## glassy La₂₄.₈Si₉.₂Y₄.₂O₆₁.₈
an ML model of a learned potential results
dens.: 5.37 g/cm3

## glassy germanium-antimony-selenium (15 at.% Ge, 12 at.% Sb and 73 at.% Se)
an ML model of a learned potential results
dens.: 4.39 g/cm3

## glassy germanium-silicon-arsenic-tellurium (13 at.% Ge, 15 at.% Si, 6 at.% As and 66 at.% Te)
an ML model of a learned potential results
dens.: 4.83 g/cm3

## glassy Si₂₆.₅Ta₅.₈O₆₇.₆
an ML model of a learned potential results
dens.: 3.07 g/cm3

## glassy gallium-germanium-silicon-selenium (9 at.% Ga, 52 at.% Ge, 32 at.% Si and 7 at.% Se)
an ML model of a learned potential results
dens.: 4.44 g/cm3

## amorphous Sb32Ga9Ge4Se45Te10
an ML model of a learned potential results
dens.: 5.25 g/cm3

## amorphous Si52Al48 oxynitride with 8% N
an ML model of a learned potential results
dens.: 2.57 g/cm3

## glassy Mg₂₂.₈Al₁₂.₅Si₇.₇O₅₇
an ML model of a learned potential results
dens.: 2.81 g/cm3